RbTl2InCl4 [P2/m] was studied in ML-r2SCAN+rVV10, where its electron effective mass m_n* (density of states) equals 0.61 m_0.

Ga38H28Cl2O8 [P-1, triclinic] was studied in ML-r2SCAN+rVV10, where its electron effective mass m_n* (density of states) equals 1.48 m_0.

Within ML-r²SCAN, the thallium gallium fluoride TlGaF6 [P21/c, monoclinic] is found to have an electron effective mass m_n* (density of states) of 0.54 m_0.

Within ML-r2SCAN+U, the barium iron tin oxide Ba3Fe6Sn2O16 [Pm, monoclinic] is found to have an electron effective mass m_n* (density of states) of 3.1 m_0.

LiMgV4O4F4 [P-1, triclinic] was studied in ML-r2SCAN+U, where its electron effective mass m_n* (density of states) equals 5.6 m_0.

RbBaNbS4 [P21/m] was studied in ML-r2SCAN+rVV10, where its electron effective mass m_n* (density of states) equals 1.93 m_0.

the potassium strontium neptunium oxide K3SrNp2O9 [P3m1, trigonal] was studied in ML-r2SCAN+U, where its electron effective mass m_n* (density of states) equals 25.0 m_0.

Within ML-r²SCAN, (H3O)2KTlF6 [Pa-3, cubic] is found to have an electron effective mass m_n* (density of states) of 0.74 m_0.

Within ML-r²SCAN, the lithium tantalum niobium sulfide Li2TaNbS4 [P-6m2, hexagonal] is found to have an electron effective mass m_n* (density of states) of 1.92 m_0.

the potassium sodium yttrium chloride KNaYCl5 [C2/c, monoclinic] was studied in ML-r2SCAN+rVV10, where its electron effective mass m_n* (density of states) equals 3.0 m_0.

CuCdO(AuO4) [Pnnm] was studied in ML-r²SCAN, where its electron effective mass m_n* (density of states) equals 4.8 m_0.

Within ML-r2SCAN+rVV10, C12H12O3S [P-1, triclinic] is found to have an electron effective mass m_n* (density of states) of 6.9 m_0.

Within ML-r²SCAN, the francium lithium rhodium fluoride Fr2LiRh3F12 [R-3m, rhombohedral] is found to have an electron effective mass m_n* (density of states) of 9.9 m_0.

Within ML-r²SCAN, the sodium lithium indium phosphide Na2LiInP2 [Ibam, orthorhombic] is found to have an electron effective mass m_n* (density of states) of 0.60 m_0.

K2NiH6 [Fm-3m] was studied in ML-r²SCAN, where its electron effective mass m_n* (density of states) equals 1.92 m_0.

the strontium silver bismuth sulfide SrAgBiS3 [P-1, triclinic] was studied in ML-r²SCAN, where its electron effective mass m_n* (density of states) equals 0.69 m_0.

the strontium nickel oxide Sr4NiO6 [R-3c, rhombohedral] was studied in ML-r2SCAN+U, where its electron effective mass m_n* (density of states) equals 8.6 m_0.

Co2Mn3As6RhO24 [P1, triclinic] was studied in ML-r2SCAN+U, where its electron effective mass m_n* (density of states) equals 2.7 m_0.

Within ML-r2SCAN+U, the lead chromium neptunium oxide Pb2CrNpO6 [I4/m, tetragonal] is found to have an electron effective mass m_n* (density of states) of 7.2 m_0.

Within ML-r²SCAN, BaNb(PO4)2 [C2/m] is found to have an electron effective mass m_n* (density of states) of 5.7 m_0.

Within ML-r2SCAN+rVV10, Li16H28Cl2N4NiO8 [P-1, triclinic] is found to have an electron effective mass m_n* (density of states) of 3.7 m_0.

Ba4SnZr3O12 [Im-3m] was studied in ML-r²SCAN, where its electron effective mass m_n* (density of states) equals 1.89 m_0.

Sr2CuMgB2F14 [P-1] was studied in ML-r²SCAN, where its electron effective mass m_n* (density of states) equals 19.1 m_0.

Rb2Te4C [P3m1, trigonal] was studied in ML-r2SCAN+rVV10, where its electron effective mass m_n* (density of states) equals 0.82 m_0.